Estimates for ideal, clean interfaces

With ML-estimated r²SCAN+rVV10, we obtain for P42/mnm GeO2(100) on P4/nmm BaHCl(001) a work of separation of 0.58 J/m².

With ML-estimated r²SCAN+rVV10, we obtain for hexagonal NbB₂(101̄1)/tetragonal Ta₂Se(001) a work of separation of 0.67 J/m².

With ML-estimated r²SCAN+rVV10, we obtain for cubic TmAu(111)/rhombohedral PtCoO₂(112̄0) a work of separation of 3.66 J/m².

With ML-estimated r²SCAN+rVV10, we obtain for cubic InTe(110)/tetragonal ZrH₂(101) a work of separation of 1.19 J/m².